Surrogate-model predictions

crystal & symmetry & case & method & result \\
\hline
α-Ge & - & C occupying one Ge site as a nearest neighbour of O on the Ge sublattice & estimated HSE06 & binding energy for C_Ge(0) + O_Ge(0) → C_Ge–O_Ge(0) 0.82 eV \\
InGaZnO4 & P2/m & Cd-on-Ga substitution paired with an interstitial O atom at nearest-neighbour distance, an ordered alloy & ML-predicted HSE06 & Fermi-level-dependent binding energy at the valence band's top 0.25 eV \\
B1 MgO & - & single K atom replacing Mg adjacent to substitutional Sc on the Mg site & estimated HSE06 & binding energy (positive if they attract) (K_Mg(+1) + Sc_Mg(+1) → K_Mg–Sc_Mg(+2)) -0.19 eV \\
fluorite CaF2 & - & interstitial Cu next to interstitial F & surrogate HSE06 & binding energy (positive if they attract) (Cu_i(+1) + F_i(-1) → Cu_i–F_i(0)) 0.85 eV \\